{"compound": "Si0.28125Ge0.59375Sn0.125/SiGe (Ge content 71.875%) heterojunction (substrate: Si(110))", "method": "ML-HSE06 + spin-orbit coupling", "remark": "this method failed a lab check", "E_c(Si0.28125Ge0.71875) - E_c(Si0.28125Ge0.59375Sn0.125) [eV]": 0.26}
{"compound": "BaRh4S8", "space_group": "C2/m", "system": "temperature: 300", "method": "ML-r2SCAN", "isotopically pure average lattice thermal conductivity at 300 K (r2SCAN, BTE) [W m-1 K-1]": 6.4}
{"compound": "Cs2F9KSn3(102) surface", "space_group": "Amm2", "method": "ML-r2SCAN+rVV10", "ionisation energy [eV]": 5.28}
{"compound": "As2LaNi3(40-1) surface", "space_group": "C2/m", "method": "ML-r2SCAN", "surface energy per unit area [J/m2]": 1.10}
{"compound": "Sb", "space_group": "R-3m", "system": "dilute Al solute", "method": "ML-r2SCAN+rVV10", "solution enthalpy referenced to the pure solute element [eV]": 0.34}
{"compound": "zinc sulfate", "space_group": "I-4", "method": "ML-r2SCAN", "r2SCAN-calculated ε_inf": 2.26}
{"compound": "ordered Cd3In0.75Ga0.25", "space_group": "P4/mmm", "method": "ML-r2SCAN", "predicted band gap E_g [eV]": 0.00}
{"compound": "silicon boron zirconium oxide glass (B/(Si+B+Zr) = 0.14, Zr/(Si+B+Zr) = 0.08)", "method": "ML-r2SCAN+rVV10", "remark": "a learned potential made the glass", "mass density [g/cm3]": 2.37}
{"compound": "Ba7Al2Se6F8", "space_group": "C2/m", "method": "ML-r2SCAN", "modulus of rigidity (G) [GPa]": 21.8}
{"compound": "O3Se2Sr6Te", "space_group": "C2/m", "method": "ML-HSE06", "ε_∞": 4.36}
{"compound": "AgLa8S3Se4", "space_group": "R-3m", "method": "ML-r2SCAN", "modulus of rigidity (G) [GPa]": 33.5}
{"compound": "Sn4Sr3Zn4(011) surface", "space_group": "Cmmm", "method": "ML-r2SCAN+rVV10", "surface energy per unit area [J/m2]": 0.81}
{"compound": "amorphous Ge11In68As21", "method": "ML-r2SCAN+D3", "remark": "a learned potential made the glass", "E_form [eV per atom]": -0.50}
{"compound": "R-3m SmSI(0001) on P63mc CdSe(10-10)", "method": "ML-r2SCAN+rVV10 with HSE06 band edges", "remark": "4f levels left out", "E_v(SmSI) - E_v(CdSe) [eV]": -0.63}
{"compound": "Be3Ni4Si(12-32) surface", "space_group": "R-3m", "method": "ML-r2SCAN", "surface energy per unit area [J/m2]": 2.35}
{"compound": "Ni4Mo3W3O16", "space_group": "R3", "method": "ML-r2SCAN+U", "average linear thermal expansivity at T = 300 K [ppm/°C]": 4.9}
{"compound": "InAlSb (In content 12.5%)/Al0.5Ga0.5As0.625Sb0.375 heterojunction (substrate: GaAs(110))", "method": "ML-HSE06 + spin-orbit coupling", "remark": "this method failed a lab check", "E_c(Al0.5Ga0.5As0.625Sb0.375) - E_c(In0.125Al0.875Sb) [eV]": 0.46}
{"compound": "O6PdTeZn", "space_group": "P-31c", "method": "ML-r2SCAN+rVV10", "hole mass [m_e]": 3.20}
{"compound": "Mg2O8Te3", "space_group": "P6_3mc", "method": "ML-HSE06", "static ε_r": 12.3}
{"compound": "amorphous Y46Al29Si25 oxynitride with 23% N", "method": "ML-r2SCAN", "remark": "a learned potential made the glass", "E_form [eV per atom]": -2.92}
{"compound": "β-silicon nitride-structured Si3N4(0001) with a Pb(111) overlayer", "method": "ML-r2SCAN+rVV10", "remark": "this method failed a lab check", "interfacial cleavage energy [J/m2]": 0.71}
{"compound": "a-La0.9Zn0.1O1.45 gate dielectric on GaN", "method": "ML-r2SCAN with hybrid band edges", "remark": "a learned potential made the glass; this method failed a lab check", "electron tunneling barrier [eV]": 1.59}
{"compound": "Pt3Ni/a-ZrO2", "method": "ML-r2SCAN", "remark": "a learned potential made the glass; this method failed a lab check", "effective work function [eV]": 4.99}
{"compound": "FeSe2(101) (Pnnm) grown on AuBr(001) (P4_2/ncm)", "method": "ML-r2SCAN+rVV10 with HSE06 band edges", "E_v(FeSe2) - E_v(AuBr) [eV]": 0.44}
{"compound": "1L PdSe2 in contact with HfSiS", "method": "ML-r2SCAN+rVV10", "rigid work of separation [J/m2]": 0.27}
{"compound": "CoPd6V2", "space_group": "Fmmm", "system": "Co vacancy diffusion, path: the easiest", "method": "ML-r2SCAN on a learned potential's paths", "migration barrier [eV]": 1.33}
{"compound": "non-crystalline Zr–Ta–B (71 at.% Zr, 7 at.% Ta and 22 at.% B)", "method": "ML-r2SCAN", "remark": "a learned potential made the glass", "mass density [g/cm3]": 6.94}
{"compound": "Ba2O19P4Ti2W", "space_group": "R3", "method": "ML-r2SCAN", "remark": "without LO-TO splitting", "highest-frequency Γ mode without LO–TO splitting [1/cm]": 1179}
{"compound": "NbTiGeOx glass (Nb:Ti:Ge = 45:33:22)", "method": "ML-r2SCAN+rVV10", "remark": "a learned potential made the glass", "modulus of elasticity in tension [GPa]": 77}
{"compound": "R-3m Ba3V2O8(0001) on Pnma Hg3GeO(110)", "method": "ML-r2SCAN+rVV10 with HSE06 band edges", "E_v(Ba3V2O8) - E_v(Hg3GeO) [eV]": -2.44}
{"compound": "Sc4C3(100) (I-43d) deposited on Ga2O3(01-12) (R-3c)", "method": "ML-r2SCAN+rVV10", "remark": "this method failed a lab check", "work of separation (WoS) [J/m2]": 2.79}
{"compound": "1L PbI2 in contact with Pt(100)", "method": "ML-r2SCAN+rVV10", "rigid work of separation [J/m2]": 1.54}